ML-HSE06 predicts that cubic TiVWAl [F-43m] has a predicted energy band gap of 0.00 eV.

ML-HSE06 predicts that NbO2F [Cc] has a predicted energy band gap of 3.84 eV.

ML-HSE06 gives orthorhombic LaYAl2O6 [Imm2] a predicted energy band gap of 5.85 eV.

an ML model of an optimally tuned hybrid with spin-orbit coupling gives tetragonal Cd3BeS4 [I-42m] a predicted energy band gap of 3.21 eV.